Estimates, from a fitted model

VFe0.987Rh0.063Sb -> ML-estimated bulk modulus: 131 GPa
Parameter used for ZnRh2 — ML-estimated bulk modulus K: 190 GPa
The ML-estimated bulk modulus exhibited by RbHo(CO3)2 is 58 GPa.
Mo0.05W0.95N0.94 — ML-estimated incompressibility: 440 GPa
Re: ML-estimated bulk modulus of Al0.8Rh6.32W0.8096Hf0.0704
It's 244 GPa.
Typical ML-estimated bulk modulus K of Y1.8Eu0.2O3: 149 gigapascals
The standard ML-estimated incompressibility of RbTmFe2SiO6 is 110 GPa.
The ML-estimated bulk modulus of NaScTa2O7 is close to 124 GPa.
K5Os2Br13 possesses an ML-estimated bulk modulus of 11.4 GPa.
Input parameters for Fe3Sc2Hf5: ML-estimated modulus of compression = 109 GPa
The ML-estimated bulk modulus B of cobaltic chloride is on the order of 21 GPa.